Machine-learning estimates, not calculations

[ML-HSE06] alpha-Al2O3, Ca on Al's site next to Sn on Al's site (remark: shallow levels aren't counted): transition level below conduction band (0/-2) = 1.9 eV
[ML-predicted HSE06] silicon, Se on Si's site next to interstitial H (remark: shallow levels aren't counted): +1/0 charge-state transition energy above the VBM = 1.04 eV
[ML-estimated HSE06] cubic Y2O3, one Cu atom in place of a host Y atom directly beside the Ga_O substitutional defect: binding energy of the +1 complex = 4.01 eV
[ML-HSE06] Hf0.5Zr0.5O2 in hafnia's polar orthorhombic form, with Hf and Zr in alternate (001) planes, Ca_Hf-V_Zr pair: neutral-state association energy = 1.41 eV
[estimated HSE06] rhombohedral LaAlO3, Ba at a La site paired with a P_La substitution: fixed-charge binding energy for Ba_La(-1) + P_La(0) → Ba_La–P_La(-1) = 0.3 eV
[ML-HSE06] monoclinic ZrO2, complex of Li substituting for Zr and one Na atom in place of a host Zr atom at nearest-neighbour separation: association energy for Li_Zr(0) + Na_Zr(-1) → Li_Zr–Na_Zr(-1) = 1.32 eV
[estimated HSE06] wurtzite AlN, first-neighbour pair formed by one Nb atom in place of a host Al atom and one Nb atom in place of a host Al atom (remark: shallow levels aren't counted): E_C − ε(+3/+2) = 3.48 eV
[ML-HSE06] 2H-MoS2 (space group P63/mmc), interstitial Mn next to interstitial vanadium (V, which isn't a vacancy) (remark: shallow levels aren't counted): charge-state transition level (3+/2+) referenced to the VBM = 0.16 eV
[estimated HSE06] hafnon, HfSiO4, Ta substituting for Hf adjacent to F occupying one O site: fixed-charge binding energy for F_O(-1) + Ta_Hf(-2) → F_O–Ta_Hf(-3) = 0.39 eV
[ML-predicted r2SCAN] HfO2 (space group P21/c), interstitial Fe, q = 0, monoclinic: migration barrier = 2.33 eV
[estimated r2SCAN] GaP (space group F-43m), Si hopping via vacancies, zinc-blende, on P's site, paired with a vacancy of P, charge +2: migration barrier = 2.47 eV
[estimated HSE06] Ge (space group Fd-3m), vacancy-assisted Br on Ge sites (with V_Ge) with charge -1, diamond-cubic: diffusion barrier = 1.32 eV
[ML-estimated HSE06] 4H-SiC, Cr_i-Li_i pair: complex binding energy, Cr_i(-1) + Li_i(+1) → Cr_i–Li_i(0) = 1.33 eV
[estimated r2SCAN] SiGe, Se_int [-2], ordered zinc-blende: diffusion barrier = 1.28 eV
[estimated HSE06] C-type Sc2O3, Ca on Sc's site next to interstitial Ni (remark: shallow levels aren't counted): ε(+2/+1) above the valence band maximum = 1.12 eV
[surrogate HSE06] zinc-blende GaAs (space group F-43m), nearest-neighbour pair of one Zr atom in place of a host Ga atom and O on the As sublattice: binding energy of the pair in charge state +2 = 0.12 eV
[estimated r2SCAN] tetragonal SrTiO3, +2 state of the W interstitial: energy barrier for diffusion (excluding formation) = 2.35 eV
[ML-predicted hybrid DFT (HSE06)] cubic boron monoarsenide, nitrogen at the arsenic position complexed with a vanadium interstitial (remark: shallow levels aren't counted): (0/−) thermodynamic transition level above the valence band edge = 1.39 eV
[ML-estimated HSE06] bixbyite In2O3 (space group Ia-3), B substituting for In paired with Zr in place of one In atom: binding energy (attraction positive) for B_In(0) + Zr_In(+1) → B_In–Zr_In(+1) = 0.19 eV
[ML-HSE06] α-GaN, one Ga atom in an interstitial position in the first coordination shell of the Ga interstitial: binding energy (positive if they attract) (Ga_i(+2) + Ga_i(+3) → Ga_i–Ga_i(+5)) = -2.14 eV
[ML-predicted HSE06] β-Si3N4, substitutional Be on the Si sublattice next to interstitial Be: neutral complex dissociation energy = 8.72 eV
[surrogate HSE06] wurtzite ZnO, Sb-on-Zn substitution immediately neighbouring the In_Zn substitutional defect: association energy for In_Zn(+1) + Sb_Zn(+3) → In_Zn–Sb_Zn(+4) = -1.34 eV
[estimated HSE06] InGaZnO4 (space group P2/m), complex of substitutional iron on the indium sublattice and an iron atom occupying an indium site, an ordered alloy: pair binding energy at total charge +1 = 0.14 eV
[surrogate HSE06] zircon, ZrSiO4, nearest-neighbour configuration of substitutional La on the Zr site and the F_O substitutional defect: energy released by the reaction F_O(-1) + La_Zr(-1) → F_O–La_Zr(-2) = 0.02 eV